Output of a DFT surrogate for known or invented materials (not calculations):

With ML-DFT-r2SCAN, we obtain for Y$_2$PtSi$_2$ (No. 12) a minimum plasma frequency of 2.19 eV.